Estimated by a model fitted to DFT

formula; system; method; remark; ε(0/-1) measured down from the conduction band edge [eV]
diamond; Ni interstitial beside interstitial N; estimated HSE06; shallow levels aren't counted; 1.68